ML-r²SCAN predicts that Hf6MgIn5 (space group C2/m) has a Drude plasma energy ħΩ_p of 3.7 eV.